Surrogate-model predictions for known or invented materials.

At the ML-DFT-r2SCAN level, Ge6 Ni1 Ru5(001) in P2/m shows a surface formation energy of 1.5 J/m². According to ML-DFT-r2SCAN, Cu1 Pu1 Rb1 S3 in P4cc (temperature: 300) has a mean κ_lat at 300 K with no phonon–isotope scattering (r2SCAN phonon BTE) of 2.0 W/(m·K). According to an ML model of a dielectric-dependent hybrid with spin–orbit coupling, β-Ga2O3/β-Al0.25Ga1.75O3 on β-Al0.5In0.25Ga1.25O3(−201) (remark: this method failed a lab check) has an Ec(second layer) - Ec(first layer) of 0.2 eV. At the ML-DFT-r2SCAN level, Co1 La4 Zn2 in P21/m shows an estimated bandgap energy of 0.0 eV. At the ML-r2SCAN+rVV10 level, BaV3B2C3 in Cmmm shows an elastic shear modulus of 92 GPa. According to ML-r2SCAN+U, La1 Li1 Mn1 O4 in C2/c has an effective mass of holes of 2.7 m_0. At the ML-r2SCAN+rVV10 with HSE06 band edges level, MoSSe monolayer (S side down) on a Nb2CS2 electrode (remark: this method failed a lab check) shows an n-type Schottky barrier of 1.2 eV. According to ML-DD-RSH-CAM, niobium incorporated on the tungsten sublattice in O4 Sr1 W1 in I41/a (remark: further charges may be stable) has a charge-state transition level (0/−) referenced to the VBM of 2.9 eV. According to ML-r2SCAN+rVV10, α-In2Se3 monolayer (octahedral In down) on a Pd(111) electrode has an unrelaxed work of adhesion of 1.6 J/m². At the ML-DFT-r2SCAN level, ScPt6Sb in Fm-3m shows a compression modulus of 216 GPa. According to ML-DFT-r2SCAN, Ce1 H2 Na1 Tc1(112) in Cmcm has an E_vac − EF of 2.9 eV. According to ML-r2SCAN+rVV10, Ga1 Ge1 Mg1 N3(0001) in P3m1 has an ionization potential of 4.8 eV. At the ML-HSE06 with spin–orbit coupling level, GaAs0.875P0.125/Ge0.90625Sn0.09375 on Ge(001) (remark: this method failed a lab check) shows an Ev(first layer) - Ev(second layer) of -0.8 eV. According to ML-r2SCAN+rVV10, La3 Pb1 Sn1 in Pm-3m has a compression modulus of 50 GPa. According to ML-DFT-r2SCAN, the interface between largely disordered AlHf and ZrO2, interfacial oxygen 2 nm⁻² (remark: a learned potential made the glass; this method failed a lab check) has an effective work function of 3.6 eV. At the ML-DFT-HSE06 level, C10H9ClO2 in P-1 shows an estimated bandgap energy of 3.9 eV. At the ML-DFT-HSE06 level, Cl1 F3 Tc1 in P21 shows an estimated bandgap energy of 3.1 eV. According to ML-DFT-r2SCAN, Ca4 Mo4 Sr1 in Pmmm has a compression modulus of 36 GPa. According to ML-DFT-HSE06, Mn1 O8 P2 Sn1 in Pmn21 has an estimated bandgap energy of 3.1 eV. According to ML-DFT-r2SCAN, Si1 Ta4 Zn2(021) in Cmmm has an E_vac − EF of 4.2 eV. At the ML-DFT-r2SCAN level, Mg2MnTiN4 in C2221 shows an estimated bandgap energy of 0.6 eV. At the ML-HSE06 with spin–orbit coupling level, Al0.0625Ga0.9375As0.3125P0.6875/In0.0625Al0.9375As0.875Sb0.125 on InP(001) (remark: this method failed a lab check) shows an Ev(first layer) - Ev(second layer) of 0.3 eV. According to ML-r2SCAN+rVV10, the AcAgP2Se6 bilayer (remark: this method failed a lab check) has a work of separation of 0.26 J/m². At the ML-r2SCAN+rVV10 level, Al2O3-B2O3-La2O3 glass (29 mol% B2O3 and 7 mol% La2O3, balance Al2O3) (remark: a learned potential made the glass) shows a density (d) of 3.2 g/cm^3.